According to ML-r²SCAN+U and HSE06, rhombohedral CdCs4F12Ni3 (#166) has an electronic permittivity of 2.41.